{"formula": "Mn2B3", "sg": "C2/m", "xc": "ML-r²SCAN", "ħω_p [eV]": 2.52}
{"formula": "Ba7La8Ag2Rh7", "sg": "P6_3/mmc", "xc": "ML-r²SCAN", "ħω_p [eV]": 1.72}
{"formula": "CaPdAgNi", "sg": "F-43m", "xc": "ML-r²SCAN", "ħω_p [eV]": 4.15}
{"formula": "La4NiGa3", "sg": "P4/mmm", "xc": "ML-r²SCAN", "ħω_p [eV]": 3.46}
{"formula": "Mg10Ga3Co15Bi2", "sg": "P4/nmm", "xc": "ML-r²SCAN", "ħω_p [eV]": 2.97}
{"formula": "MgMn2Pt10", "sg": "R-3", "xc": "ML-r²SCAN", "ħω_p [eV]": 3.28}
{"formula": "TiV8Fe3", "sg": "P3m1", "xc": "ML-r²SCAN", "ħω_p [eV]": 2.62}
{"formula": "Sr3BiO6", "sg": "P2_1/c", "xc": "ML-r²SCAN", "ħω_p [eV]": 0.56}
{"formula": "LaPt2Ge2", "sg": "P21/c", "xc": "ML-r²SCAN, from the Fermi surface", "mean intraband plasma frequency [eV]": 3.39}
{"formula": "Cu2AgZn2Al2", "sg": "C2/m", "xc": "ML-r²SCAN", "ħω_p [eV]": 7.28}
{"formula": "Zn5Ni2Ag3PdAu10", "sg": "Cmmm", "xc": "ML-r²SCAN", "ħω_p [eV]": 5.92}
{"formula": "LaWB4", "sg": "P6/mmm", "xc": "ML-r²SCAN", "ħω_p [eV]": 5.22}